# Surrogate-model predictions for real and hypothetical materials

formula, space group, system, method, remark, result
Ga4GeO8(001) (C2/m) covered by strontium fluoride (111) (Fm-3m), -, -, ML-r²SCAN+rVV10 with HSE06 band edges, -, valence band step from Ga4GeO8 to SrF2 -1.71 eV
AgBi2F8, C2/m, -, ML-r²SCAN, -, effective mass of holes 3.8 m0
La9GaFeCo12Sn12, C2, -, ML-r²SCAN, -, E_form -0.39 eV per atom
β-Al0.75In0.25GaO3/β-Al1.25In0.25Ga0.5O3 heterostructure grown on β-Al0.75Ga1.25O3(−201), -, -, an ML model of a dielectric-dependent hybrid + spin-orbit coupling, this method failed a lab check, valence band step from β-Al1.25In0.25Ga0.5O3 to β-Al0.75In0.25GaO3 0.18 eV
tin diselenide monolayer/hafnium(0001), -, -, ML-r²SCAN+rVV10 with HSE06 band edges, this method failed a lab check, electron injection barrier 0.60 eV
RuSO4, Cmcm, -, ML-r²SCAN, -, effective mass of holes 2.55 m0
La3Pd3Ga8, Immm, (001) face, ML-GGA-PBEsol, -, surface energy γ 1.17 J m-2
"crystalline Sc3Zr/amorphous alumina interface, interfacial oxygen 2 nm⁻²", -, -, ML-r²SCAN, a learned potential made the glass, work of separation with slabs frozen at the interface geometry 4.16 J m-2
bismuth dioxide (BiO2), C2/c, "O diffusion via vacancies, ion charge: -2, path: the easiest", ML-r²SCAN on a learned potential's paths, -, E_m 0.52 eV
PtAu2Sn2Al2, C2/m, -, ML-r²SCAN, -, bare plasma frequency ω_pl 5.91 eV
monolayer PdS2 on RhTe2, -, -, ML-r²SCAN+rVV10, -, unrelaxed interfacial cleavage energy 0.32 J m-2
strontium(111)/BaO-terminated barium zirconate (001) interface, -, -, ML-r²SCAN+rVV10, this method failed a lab check, work of separation (WoS) 0.71 J m-2
WF6, Pnma, -, ML-r²SCAN+rVV10, -, elastic shear modulus 8.8 GPa
C12H16FNO4, P-1, -, ML-r²SCAN+rVV10, -, compression modulus 13.6 GPa
Sr3Ga2O6, I4/mmm, interstitial K, "an ML model of the study of a defect (r²SCAN, against HSE06's band edges)", further charges may be stable, ΔE_f of the defect at midgap under optimal growth conditions for its formation 2.73 eV
Cd3Mg2S5, P21, (10-1) surface, ML-r²SCAN, -, valence band maximum below the vacuum level 6.56 eV
HfGeS3, Pnma, "neutral vacancy on the Hf sublattice, Hf-rich conditions", ML-r²SCAN+rVV10, -, formation energy 7.55 eV
ScRhPt6, P4/mmm, -, ML-GGA-PBEsol, -, ρ(300 K) 23.9 μΩ-cm
NdAuSb2, P4/nmm, "neutral vacancy on the Au sublattice, Au-rich conditions", ML-r²SCAN+rVV10, -, formation energy 0.49 eV
amorphous Si89Y6Al5 oxynitride with 9% N, -, -, ML-r²SCAN with HSE06's shift, a learned potential made the glass; this method failed a lab check, estimated Tauc optical gap 6.11 eV
Rh(001) on LiYF4(112) (scheelite structure), -, -, ML-r²SCAN+rVV10 with HSE06 band edges, -, electron injection barrier 4.52 eV
Hf3Cu2GeO10, I41/amd, (100) face, ML-r²SCAN, -, valence band maximum below the vacuum level 6.34 eV
FeCo(110) (Pm-3m) deposited on strontium chloride (111) (Fm-3m), -, -, ML-r²SCAN+rVV10, this method failed a lab check, work of interfacial separation 0.56 J m-2
In0.4375Ga0.5625As/In0.0625Al0.9375As0.5P0.5 on Al0.6875Ga0.3125P(001), -, -, ML-HSE06 + spin-orbit coupling, this method failed a lab check, conduction band step from In0.4375Ga0.5625As to In0.0625Al0.9375As0.5P0.5 0.03 eV